Estimates, from a fitted model

# ML-estimated Debye temperature θ_D [K]; ML-estimated bulk modulus K [gigapascals]; ML-estimated highest Γ-point phonon frequency [cm⁻¹]; ML-estimated formation enthalpy per atom [eV/atom]; ML-estimated thermal conductivity κ [W/m·K]
Ba0.782Ca0.068As12Ir4, 304, 135, 297, -0.54, 4.4
FeH2 (iron(II) hydride), 640, 117, 1640, 0.00, 21
SrAg0.04Ni0.96Si3, 453, 92, 368, -0.45, 29
InFePO, 328, 94, 558, -1.02, 5.8
Si20SbW4 (I4/m), 557, 157, 450, -0.16, 16
Sr4BTl3Pd3O13, 300, 112, 925, -1.83, 2.0
Mn3H4O5, 462, 59, 2933, -1.55, 3.9
Gd5Sc3O12 (Ia-3d), 455, 151, 666, -3.86, 4.1
Ir2EuGe2, 228, 109, 270, -0.76, 15
PdHfCu4, 310, 167, 330, -0.29, 20
Cr3Ba5F19, 306, 51, 580, -3.71, 1.7
Ni4CoY, 396, 150, 301, -0.31, 32
Ti5Si2Al, 556, 130, 449, -0.66, 10
LuSe3, 195, 49.0, 237, -1.26, 9
Sr0.6Ca2.4P14, 335, 36.5, 522, -0.52, 2.6
Sc5Ni8, 369, 128, 299, -0.49, 24
F, 157, 4.01, 1108, -0.22, 2.3
Rh2Hf, 297, 215, 259, -0.74, 11
LuPSe, 294, 90, 345, -1.50, 2.7
Sm3Tm2Ge4Rh10, 323, 150, 277, -0.92, 17
Mg2SrP2, 424, 55, 317, -1.13, 6.9
VNbYGdLi, 229, 59, 313, 0.04, 9
Mg5SrAs4, 354, 49.6, 288, -0.93, 4.2
KSr2Se2, 207, 31.1, 164, -1.86, 6.2
Zr2Ni0.76Fe0.24, 225, 105, 211, -0.33, 7.7
AgBa2Ge3, 234, 48.1, 223, -0.60, 1.1
GaLu2S2O12 (P21/c), 374, 80, 1264, -2.45, 2.2
Ta0.3Fe0.7 (P63/mmc), 407, 231, 364, -0.15, 11
KPdF3, 307, 67, 438, -2.20, 4.4
Fe3Al2Ba, 317, 74, 352, -0.14, 5.3
Bi4SeO7, 210, 62, 712, -1.17, 1.1